Q: What does ML-DFT (r2SCAN) give for amorphous Mn0.57B0.33Sc0.1 (remark: a learned potential made the glass)?
A: The density is 5.4 g/cm³.

Q: What does ML-r²SCAN+rVV10 with HSE06 band edges give for NiO(100) (Fm-3m) on top of Ba2SnO4(001) (I4/mmm)?
A: The valence offset (film less substrate) is 1.2 eV.

Task: estimate the ML-DFT (r2SCAN) result for Hf2WC3 (Immm).
Answer: estimated band gap 0.0 eV

Q: What does ML-DFT (r2SCAN) give for Ge1 P4 Sn1 Zn2 (I-4, tetragonal)?
A: The hole mass is 0.4 m_e.

Q: What does ML-DFT (r2SCAN) give for RbCaH6 (R-3m)?
A: The estimated band gap is 0.0 eV.

Q: What does ML-r²SCAN on a learned potential's paths give for Fe migration by the interstitial mechanism in Mn4Fe3Al (P4mm) (path: the easiest)?
A: The migration barrier is 0.5 eV.

Q: What does ML-hybrid DFT (HSE06) give for Ac1 N1 O4 (P-62c, hexagonal)?
A: The estimated band gap is 3.3 eV.

Q: What does ML-DFT (r2SCAN) give for C2 Ga2 Ta1 V3 (P3m1, trigonal)?
A: The shear modulus is 126 GPa.

Q: What does ML-DFT (r2SCAN) give for Pd4 Sc3 Sn3 (Pnma, orthorhombic)?
A: The estimated band gap is 0.0 eV.

Task: estimate the ML-r²SCAN+U result for Co3 Lu3 O16 Sb2 (P1, triclinic).
Answer: bulk modulus 175 GPa

Task: estimate the ML-DFT (r2SCAN) result for amorphous SiO2/HfO2 with a dipole layer of Al oxide (10.9×10¹⁴ cations/cm²) (remark: a learned potential made the glass; this method failed a lab check; the HfO2 is largely crystalline).
Answer: threshold shift 0.20 V

Q: What does ML-DFT (r2SCAN) give for titanium containing dissolved strontium at 400 kelvin?
A: The free energy of segregation to grain boundaries is -0.5 eV.

Task: estimate the ML-DFT (r2SCAN) result for N in W at 900 K.
Answer: free energy of segregation to grain boundaries -2.8 eV

Task: estimate the ML-hybrid DFT (HSE06) result for an antimony atom occupying a tin lattice site in Se1 Sn2 Te1 (Pm, monoclinic) (remark: further charges may be stable).
Answer: transition level above valence band (+1/0) 0.2 eV

Task: estimate the ML-r²SCAN+rVV10 with HSE06 band edges result for SrO(100) (Fm-3m) with a Pd(110) (Fm-3m) overlayer (remark: this method failed a lab check).
Answer: electron barrier 2.4 eV

Q: What does ML-DFT (r2SCAN) give for NiPdAs4 (P21/c)?
A: The resistivity at 300 K is 33 μΩ cm.

Q: What does ML-DFT-PBEsol give for the (013) surface of FeSi3 (Imma)?
A: The surface energy is 1.7 J/m2.

Task: estimate the ML-r²SCAN+rVV10 with HSE06 band edges result for BaS(100) (Fm-3m) with a TaAs(101) (I41md) overlayer (remark: this method failed a lab check).
Answer: electron barrier 0.6 eV

Q: What does ML-DFT (r2SCAN) give for Cd1 Ga2 Se4 (I-4, tetragonal)?
A: The shear modulus is 21 GPa.

Q: What does ML-DFT (r2SCAN) give for Co1 S5 Y7 (Cmcm, orthorhombic)?
A: The bulk modulus is 85 GPa.

Task: estimate the ML-DFT (r2SCAN) result for crystalline ZrOs in contact with amorphous SiO2 (remark: a learned potential made the glass).
Answer: unrelaxed work of separation 2.7 J/m²

Q: What does ML-DFT (r2SCAN) give for CdRh in contact with amorphous Al2O3 (remark: a learned potential made the glass; this method failed a lab check)?
A: The effective work function is 4.0 eV.

Q: What does ML-r²SCAN+rVV10 with HSE06 band edges give for AlN(0001)A (P63mc) with a CoSi(110) (P213) overlayer, coincidence cell 2 (remark: this method failed a lab check)?
A: The electron barrier is 2.5 eV.

Q: What does ML-r²SCAN+rVV10, quasi-harmonic to first order give for La1 Sr4 Te5 (I4/mmm, tetragonal)?
A: The mean linear thermal expansion at 300 K by r2SCAN is 13 10⁻⁶/K.

Q: What does ML-DFT (r2SCAN) give for amorphous silicon aluminum strontium oxynitride (Si0.66Al0.21Sr0.13O0.957N0.538) (remark: a learned potential made the glass)?
A: The estimated gap with tail states is 3.5 eV.

Task: estimate the ML-DFT (r2SCAN) result for amorphous Te0.74Sb0.17Se0.09 (remark: a learned potential made the glass).
Answer: static dielectric constant 41

Task: estimate the ML-r²SCAN+rVV10 result for Tl2SeCl6 (Fm-3m).
Answer: hole mass 2.1 m_e

Q: What does ML-r²SCAN+rVV10 give for O5 P2 (C2/m, monoclinic)?
A: The hole mass is 4 m_e.

Q: What does ML-DFT (r2SCAN) give for amorphous Zr27N37Ta30B6 (remark: a learned potential made the glass)?
A: The formation energy is -1.0 eV/atom.

Q: What does ML-r²SCAN+rVV10 with HSE06 band edges give for MgSb2O6(001) (P42/mnm) on top of CuGaSe2(110) (I-42d)?
A: The valence offset (film less substrate) is -2.2 eV.

Task: estimate the ML-r²SCAN+rVV10 with HSE06 band edges result for a sulfur self-interstitial in S2 Tl1 Y1 (R-3m, rhombohedral) (remark: further charges may be stable).
Answer: transition level above valence band (+1/0) 0.0 eV

Q: What does ML-HSE06 + SOC give for In0.3125Ga0.6875As/Al0.875Ga0.125As0.75P0.25 on GaAs(001) (remark: this method failed a lab check)?
A: The hole barrier from the first layer into the second is 0.7 eV.